Output of a DFT surrogate (not calculations):

With ML-r2SCAN+U+rVV10, we obtain for VNBr3 (C2/m) a hole mass of 2.87 m₀.
With ML-HSE06, we obtain for Cu2GeZrO4 (P2/m) an estimated bandgap energy of 2.07 eV.
Calculations on CuSiSe2 (Pmn21) with ML-r²SCAN yield a shear modulus G of 28.3 GPa.
Calculations on 1L-BiOCl contacted by In(101) with ML-r2SCAN+rVV10 yield a work per unit area to rigidly separate the interface of 0.29 J m-2.
Calculations on the (0001) surface of Ac4Ti3O12 (R-3) with ML-r²SCAN yield an ionization energy of 5.15 eV.
Calculations on P6/mmm HfB2(0001) on I-42d CuGaS2(101) with ML-r2SCAN+rVV10 (remark: this method failed a lab check) yield an interfacial work of separation of 2.98 J m-2.
With ML-r2SCAN, quasi-harmonic to first order, we obtain for MnPd3O6 (Amm2) a r2SCAN-calculated average linear thermal expansivity at T = 300 K of 6.1 ppm/°C.
Calculations on TlTeVCl6 (P312) with ML-r2SCAN+U+rVV10 yield an electron effective mass of 3.0 m₀.
With ML-r²SCAN, we obtain for CaAg6O4 (Pnna) an electron effective mass of 0.98 m₀.
With ML-r2SCAN+rVV10 with HSE06 band edges, we obtain for an orthorhombic CaTiO3(001)/orthorhombic Si2N2O(100) junction, coincidence cell 2 a valence band offset Ev(film) − Ev(substrate) of -0.64 eV.
Calculations on amorphous Nb69Ta31 oxide with ML-r²SCAN (remark: a learned potential made the glass) yield a dielectric constant κ (static) of 22.6.
With ML-r²SCAN, we obtain for CoAs/AlN(0001) an interface energy per unit area of 2.14 J m-2.
With ML-r²SCAN, we obtain for K2InLuTe4 (I-4) a shear modulus G of 6.4 GPa.
With ML-r2SCAN+rVV10, we obtain for Bi–B–O glass (26 at.% Bi, 14 at.% B and 60 at.% O) (remark: a learned potential made the glass) an energy of formation ΔEf of -1.73 eV atom⁻¹.
With ML-r²SCAN, we obtain for Hf2ZrSb (Fm-3m) a formation energy of -0.26 eV atom⁻¹.
With ML-r2SCAN+rVV10, we obtain for an Au(001)/B-ended AlB2(10−14) stack (remark: this method failed a lab check) an interfacial work of separation of 2.62 J m-2.
Calculations on Zr6Pd7Sn16 (Fm-3m) with ML-r²SCAN yield a Drude plasma frequency of 2.28 eV.
Calculations on AgPtP2O7 (C2) with ML-r²SCAN yield a hole mass of 4.2 m₀.
With ML-r²SCAN, we obtain for Au7Zn (P4/mmm) a formation energy of -0.05 eV atom⁻¹.
With ML-r²SCAN, we obtain for Ta5Zn2Ni6Ir6Pd9 (R-3m) an electron-phonon resistivity at 300 K of 40.1 uOhm cm.
With ML-r2SCAN with HSE06 band edges, we obtain for Ti3Pd5 on Si(001), with segregated Au (remark: this method failed a lab check) a ΦBn of 0.56 eV.
Calculations on a neutral Hf vacancy in Pd2HfSi (Cmcm) (Hf-rich) with ML-r²SCAN yield a formation energy of 3.31 eV.
With ML-r²SCAN, we obtain for Si–Al–O–N glass (21.2 at.% Si, 17.3 at.% Al, 48 at.% O and 13.5 at.% N) (remark: a learned potential made the glass) a per-atom formation energy of -2.52 eV atom⁻¹.
With ML-r2SCAN+rVV10 with HSE06 band edges, we obtain for a Re(0001)/quartz-structured SiO2(0001) stack a ΦBn of 2.69 eV.